Mo3RuW4S16 (I-42m) was studied in ML-r2SCAN+rVV10, where its hole effective mass mh* equals 1.17 m₀.